{"compound": "Ta2Se (001) on Si2N2O (110)", "method": "ML-r2SCAN+rVV10", "remark": "this method failed a lab check", "work of separation per unit area [J/m^2]": 0.5}